Approximate values: calculated results with some random noise added.

The table lists the approximate DFT (r2SCAN) energy relative to the main interface site (in place of Si, in the second atomic layer of Si) for Mg replacing Ge or Si at the interface between Si0.75Ge0.25 and the Si(001) substrate (1.69 x 10^14 cm^-2) (remark: the alloy is an ordered stand-in) as about 0.21 eV.
For F_i at the Ge/Si(001) heterointerface (1.69 x 10^14 cm^-2), the approximate DFT (r2SCAN) energy relative to the main interface site (as an interstitial, in the interior of Si) is 0.17 eV.
Evaluating the energy relative to the main interface site (in place of Si, in the third atomic layer of Si) for Sb replacing Ge or Si at the interface between Si0.5Ge0.5 and the Si(111) substrate (1.95 x 10^14 cm^-2) (remark: the alloy is an ordered stand-in) with approximate hybrid DFT (HSE06) gives 0.01 eV.
The approximate DFT (r2SCAN) prediction for the energy relative to the main interface site (in place of In, in the third atomic layer of InP) of interfacial Mn occupying Al or In lattice sites in the In0.5Al0.5As/InP(001) heterostructure (1.43 x 10^14 cm^-2) is 0.0 eV.
Going by approximate DFT (r2SCAN), the energy relative to the main interface site (in place of Sb, in the first atomic layer of GaSb) for P in place of Sb at the interface of InAs on GaSb(001) (1.33×10¹⁴ per cm²) should be about 0.0 eV.
For F_i at the GaP/Si(001) heterointerface (1.69 x 10^14 cm^-2), the approximate hybrid DFT (HSE06) energy relative to the main interface site (as an interstitial, in the interface) is about 0.04 eV.
Note that the approximate DFT (r2SCAN) energy relative to the main interface site (in place of Si, in the first atomic layer of Si) for Ge on (001) Si with Sn substitution for either Ge or Si at the interface (1.69 x 10^14 cm^-2) is about 0.0 eV.
The entry for N substituting for Ge at the interface between GaAs and the Ge(001) substrate (1.55 x 10^14 cm^-2) records the approximate DFT (r2SCAN) energy relative to the main interface site (in place of Ge, in the seventh atomic layer of Ge) as about 0.36 eV.
With the approximate DFT (r2SCAN) functional, the energy relative to the main interface site (in place of Si, in the first atomic layer of Si0.75Ge0.25) for Bi replacing Ge or Si at the interface between Si0.75Ge0.25 and the Si(001) substrate (1.69 x 10^14 cm^-2) (remark: the alloy is an ordered stand-in) works out to about 0.01 eV.
What does approximate DFT (r2SCAN) give for the energy relative to the main interface site (in place of N, in the second atomic layer of GaN) of interfacial N-site Te in the AlN/GaN(0001) heterostructure (2.85 x 10^14 cm^-2)? 0.12 eV.
The table lists the approximate DFT (r2SCAN) energy relative to the main interface site (in place of Ga, in the first atomic layer of Al0.5Ga0.5As) for interfacial Be occupying Al or Ga lattice sites in the Al0.5Ga0.5As/GaAs(001) heterostructure (1.56 x 10^14 cm^-2) as 0.1 eV.
